Learned estimates of DFT results for materials that may not exist.

We ran ML-r2SCAN+rVV10 on a film of Sr(111) on Mo-terminated MoC(0001) (remark: this method failed a lab check) and found that its ideal work of separation (W_sep) is 1.89 J/m2.